Machine-learning estimates, not calculations

formula  method  remark  work of separation [J/m²]
PbFCl-type BaHBr (001)/orthorhombic GaO₂H (100) stack  ML-r²SCAN+rVV10  -  0.58
Pnma PdSi(101) on P-62m CaAgP(10-10)  ML-r²SCAN+rVV10  this method failed a lab check: work of separation  2.06
Td-WTe₂ (001)/hexagonal Hf (10-11) stack  ML-r²SCAN+rVV10  -  1.67
orthorhombic TiSi (110)/L12 ThRh₃ (110) stack  ML-r²SCAN+rVV10  -  4.8
I4/mcm Nb5Ge3(110) on Pm-3m YMg(100)  ML-r²SCAN+rVV10  -  2.74
MAX-phase Ti₂AlN (0001)/cubic CoSi (111) stack  ML-r²SCAN+rVV10  -  5
Fm-3m Yb(110) on Fm-3m TiN(100)  ML-r²SCAN+rVV10  -  1.26
B2 ErMg (100)/cubic CaO (100) stack  ML-r²SCAN+rVV10  this method failed a lab check: work of separation  1.06
rhombohedral TlBiS₂ (10-14)/cubic CdSe (110) stack  ML-r²SCAN+rVV10  -  0.56
pyrochlore Gd₂Ti₂O₇ (110)/monoclinic ScTaO₄ (110) stack  ML-r²SCAN+rVV10  -  1.57
zinc-blende BeTe (111)B/trigonal ThCu₂P₂ (0001) stack  ML-r²SCAN+rVV10  -  1.07
hexagonal BN (0001)/rhombohedral Ba₂PCl (10-14) stack  ML-r²SCAN+rVV10  -  0.34